Surrogate-model predictions

Compound & Space group & System & Functional & Result \\
\hline
beta-gallium(III) oxide & - & Cl at the O position paired with Li at the Ga position & ML-predicted DFT-HSE06 & association energy (Cl_{O}¹⁺ + Li_{Ga}⁰ ⇌ (Cl_{O}-Li_{Ga})¹⁺, positive if bound) 1.2 eV \\
3C-silicon carbide & F-43m, no. 216 & Cl at the C position paired with vanadium at an interstitial site & estimated DFT-HSE06 & association energy (Cl_{C}³⁺ + vanadium_{i}²⁺ ⇌ (Cl_{C}-vanadium_{i})⁵⁺, positive if bound) -2.31 eV \\
molybdenite (molybdenum disulphide) & P63/mmc, no. 194 & Hf at the Mo position paired with Se at the S position & surrogate DFT-HSE06 & association energy (Fermi energy at the conduction band edge, positive if bound) -0.01 eV \\
monoclinic zirconium dioxide & P21/c, no. 14 & vacancy-mediated B diffusion on the Zr sublattice, net charge -5 & ML-DFT-HSE06 & migration barrier 2.22 eV \\